Machine-learning estimates, not calculations

estimated r²SCAN+rVV10 run on cobalt (100) [Fm-3m]/scandium digermanide (021) [Cmcm] junction finished: work of separation = 3.16 J/m2
estimated r²SCAN+rVV10 run on AgMg (110) in contact with tantalum carbide (110) (rock salt structure) (remark: this method has passed no lab check, and failed one on pairs that react) finished: work of separation = 2.82 J/m2
estimated r²SCAN+rVV10 run on Pm-3n Nb3Te(110) on Pnma Ba3GeO(010) (remark: this method failed a lab check: work of separation) finished: work of separation = 1.59 J/m2
estimated r²SCAN+rVV10 run on tin (100) in contact with dimolybdenum nitride (001) (anti-anatase structure) (remark: this method has passed no lab check, and failed one on pairs that react) finished: work of separation = 2.12 J/m2
estimated r²SCAN+rVV10 run on CuAu3 (100) [Pm-3m]/barium hydride bromide (001) [P4/nmm] junction (remark: this method failed a lab check: work of separation) finished: work of separation = 0.55 J/m2
estimated r²SCAN+rVV10 run on P4/mmm TiAlN2(001) [rock salt (100)] on Pm-3m VTc(100) finished: work of separation = 5.89 J/m2
estimated r²SCAN+rVV10 run on calcium magnesium nitride (0001) [P-3m1]/ZnPdF6 (0001) [R-3] junction finished: work of separation = 3.1 J/m2
estimated r²SCAN+rVV10 run on germanium telluride (100) [Fm-3m]/lead titanate (210) [P4mm] junction finished: work of separation = 0.87 J/m2
estimated r²SCAN+rVV10 run on chromium disilicide (10-10) [P6_222]/cesium hydride (110) [Fm-3m] junction finished: work of separation = 1.48 J/m2
estimated r²SCAN+rVV10 run on I4/mmm Pa(110) on Pnma PdSi(111) finished: work of separation = 3.46 J/m2
estimated r²SCAN+rVV10 run on Co2AlSi2 (11-20) [P-3m1]/niobium diselenide (0001) [P6_3/mmc] junction finished: work of separation = 1.2 J/m2
estimated r²SCAN+rVV10 run on Fm-3m NiSi2(111) on Fd-3m LuRh2(111) finished: work of separation = 3.96 J/m2
estimated r²SCAN+rVV10 run on AuSn4 (001) [Ccce]/MgAl2Se4 (0001) [R-3m] junction (remark: this method failed a lab check: work of separation) finished: work of separation = 0.26 J/m2
estimated r²SCAN+rVV10 run on Pd2B (010) [Pnnm]/xenon (100) [Fm-3m] junction (remark: this method failed a lab check: work of separation) finished: work of separation = 0.28 J/m2
estimated r²SCAN+rVV10 run on titanium (0001) in contact with titanium disilicide (010) (C49 structure) (remark: this method has passed no lab check, and failed one on pairs that react) finished: work of separation = 4.66 J/m2
estimated r²SCAN+rVV10 run on osmium (0001) [P6_3/mmc]/disilicon dinitride oxide (110) [Cmc2_1] junction (remark: this method failed a lab check: work of separation) finished: work of separation = 2.38 J/m2
estimated r²SCAN+rVV10 run on Cmcm Pd3Te2(021) on Pm-3m HoTl(110) finished: work of separation = 2.42 J/m2
estimated r²SCAN+rVV10 run on pentavanadium trisilicide (101) [I4/mcm]/cadmium metaarsenate (10-11) [P-31m] junction (remark: this method failed a lab check: work of separation) finished: work of separation = 3.16 J/m2
estimated r²SCAN+rVV10 run on SrCuAs (10-10) [P6_3/mmc]/strontium oxide (100) [Fm-3m] junction finished: work of separation = 0.82 J/m2
estimated r²SCAN+rVV10 run on Ti3AlN (100) [Pm-3m]/NdGa2 (10-12) [P6/mmm] junction finished: work of separation = 2.67 J/m2
estimated r²SCAN+rVV10 run on indium antimonide (100) [F-43m]/lanthanum bromide (11-20) [P6_3/m] junction finished: work of separation = 0.23 J/m2
estimated r²SCAN+rVV10 run on cadmium (0001) in contact with Hf-ended strontium hafnate (010) (orthorhombic perovskite structure) (remark: this method failed a lab check: a work of adhesion's change between two substrates) finished: work of separation = 0.68 J/m2
estimated r²SCAN+rVV10 run on P-62m CaAgAs(10-10) on R3m MoS2(0001) finished: work of separation = 0.65 J/m2
estimated r²SCAN+rVV10 run on Ta3Al2C (100) [P4_132]/calcium telluride (100) [Fm-3m] junction (remark: this method failed a lab check: work of separation) finished: work of separation = 1.19 J/m2
estimated r²SCAN+rVV10 run on gallium arsenide (110) [F-43m]/tin(IV) fluoride (001) [I4/mmm] junction finished: work of separation = 0.22 J/m2
estimated r²SCAN+rVV10 run on P42/mnm IrO2(100) on Fm-3m Ag(100) finished: work of separation = 1.46 J/m2
estimated r²SCAN+rVV10 run on palladium diarsenide (100) [Pa-3]/lutetium (10-11) [P6_3/mmc] junction finished: work of separation = 3.37 J/m2
estimated r²SCAN+rVV10 run on ruthenium diboride (001) [Pmmn]/scandium monoselenide (100) [Fm-3m] junction finished: work of separation = 2.64 J/m2
estimated r²SCAN+rVV10 run on zinc hexafluorostannate (01-12) [R-3]/potassium sulfate (100) [Pnma] junction finished: work of separation = 0.47 J/m2
estimated r²SCAN+rVV10 run on P6/mmm ZrB2(10-11) on I4/mcm CuAl2(110) finished: work of separation = 2.66 J/m2
estimated r²SCAN+rVV10 run on Nb6C5 (021) [C2/m]/PrHg (111) [Pm-3m] junction finished: work of separation = 2.75 J/m2
estimated r²SCAN+rVV10 run on strontium (001) in contact with N-ended Ti3AlN (111) (antiperovskite structure) (remark: this method has passed no lab check, and failed one on pairs that react) finished: work of separation = 1.75 J/m2